Q: What does ML-r2SCAN give for the AgMg15O16(110) surface (No. 139) (from the bulk band edges)?
A: The E_vac − E_CBM is 3.9 eV.

Q: What does ML-r2SCAN give for BaCdMo2W2O14 (P-3m1) (at 300 K)?
A: The four-phonon share of heat-carrying phonon scattering in per cent is 23.

Task: estimate the ML-r2SCAN result for Ga3PdPt4Sc6Si4 (No. 115).
Answer: Poisson ratio 0.29

Q: What does ML-r2SCAN+U give for Fe8GdO24Sc6Y (No. 6)?
A: The E(next same-spin CB) − E(lowest CB) is 0.0 eV.